Output of a DFT surrogate for real and hypothetical materials:

Task: estimate the ML-r2SCAN meta-GGA result for InGaAs2(001) with a NbAl3 overlayer.
Answer: interface energy 1.13 J/m²

Task: estimate the ML-r2SCAN meta-GGA result for Ge(111) with a ZrSi overlayer.
Answer: interface energy 0.59 J/m²